Approximate values from a learned model for possibly hypothetical materials (not calculations)

Ba2P3Cu (R-3m) by ML-r²SCAN (remark: probably metallic, and in good metals electrons carry most of the heat) => minimum lattice thermal conductivity 0.613 W/(m K)
Ca2NpBr6 (Fm-3m) by ML-r2SCAN+rVV10 => minimum lattice thermal conductivity 0.302 W/(m K)
ScNi3Ga2 (P-3m1) by ML-r²SCAN (remark: probably metallic, and in good metals electrons carry most of the heat) => minimum lattice thermal conductivity 1.04 W/(m K)
Ca2GeAu (P21/m) by ML-r²SCAN (remark: probably metallic, and in good metals electrons carry most of the heat) => minimum lattice thermal conductivity 0.529 W/(m K)
ScPdAgIn (F-43m) by ML-r²SCAN (remark: probably metallic, and in good metals electrons carry most of the heat) => minimum lattice thermal conductivity 0.667 W/(m K)
RhSn4S8 (R-3m) by ML-r²SCAN (remark: probably metallic, and in good metals electrons carry most of the heat) => minimum lattice thermal conductivity 0.694 W/(m K)
Sn3Mn2O7 (C2) by ML-r2SCAN+U => minimum lattice thermal conductivity 0.98 W/(m K)
CaMgPt2Si2 (Cmmm) by ML-r²SCAN (remark: probably metallic, and in good metals electrons carry most of the heat) => minimum lattice thermal conductivity 0.795 W/(m K)
Co3Si2 (P4/mbm) by ML-r²SCAN (remark: probably metallic, and in good metals electrons carry most of the heat) => minimum lattice thermal conductivity 1.70 W/(m K)
La4Pt3Br (Cmmm) by ML-r2SCAN+rVV10 (remark: probably metallic, and in good metals electrons carry most of the heat) => minimum lattice thermal conductivity 0.371 W/(m K)
YZrAl8Ir10 (P4/mmm) by ML-r²SCAN (remark: probably metallic, and in good metals electrons carry most of the heat) => minimum lattice thermal conductivity 1.03 W/(m K)
CrZn2O5 (P-1) by ML-r2SCAN+U => minimum lattice thermal conductivity 1.13 W/(m K)
BaCu6Re4Mo2O24 (P1) by ML-r2SCAN+U => minimum lattice thermal conductivity 0.703 W/(m K)
GdRu3In2 (R-3m) by ML-r²SCAN (remark: probably metallic, and in good metals electrons carry most of the heat) => minimum lattice thermal conductivity 0.660 W/(m K)
Y8Cu2Rh5Au2 (R3) by ML-r²SCAN (remark: probably metallic, and in good metals electrons carry most of the heat) => minimum lattice thermal conductivity 0.585 W/(m K)
SrLaIr4Ge4 (P4/mmm) by ML-r²SCAN (remark: probably metallic, and in good metals electrons carry most of the heat) => minimum lattice thermal conductivity 0.770 W/(m K)